Properties predicted by machine learning for real and hypothetical materials (not simulated directly)

With ML-r2SCAN+rVV10, we obtain for amorphous 73SiO<sub>2</sub>–12ZrO<sub>2</sub>–11WO<sub>3</sub>–4HfO<sub>2</sub> (mol%) (remark: a learned potential made the glass) a mass density ρ<sub>m</sub> of 3.26 g/cc.
Calculations on the (10-10) surface of Ge5C2N4 in P63cm with ML-r²SCAN yield an ionization potential of 5.41 eV.
Calculations on TlK<sub>2</sub>Cu<sub>3</sub>P<sub>2</sub> in R-3m with ML-r²SCAN yield a ΔE<sub>f</sub> of -0.32 eV per atom.
With ML-r²SCAN, we obtain for TaSe<sub>4</sub> in P4/mcc a modulus of rigidity of 37.5 GPa.
With ML-r2SCAN+rVV10, we obtain for a-Hf<sub>33</sub>H<sub>39</sub>Ba<sub>14</sub>N<sub>14</sub> (mass density 2.375 g cm⁻³) (remark: a learned potential made the glass) a modulus of elasticity of 89 GPa.
With ML-r²SCAN, we obtain for amorphous Sr64Si36 oxide (remark: a learned potential made the glass) a ΔE<sub>f</sub> of -3.17 eV per atom.
Calculations on La<sub>6</sub>Cu<sub>2</sub>Au in Immm with ML-r²SCAN yield a plasma energy of 1.92 eV.
With ML-r²SCAN, we obtain for Zr<sub>2</sub>AlIr<sub>2</sub> in Cmmm a plasma energy of 4.57 eV.